Machine-learning estimates, not calculations

[ML-estimated r2SCAN+rVV10] Fm-3m ScSb(100) on P6/mmm YGa2(0001): work of separation = 1.81 J/m²
[ML-estimated r2SCAN+rVV10] NbTe2(20-1)/NiSi2(111) junction: work of separation = 0.81 J/m²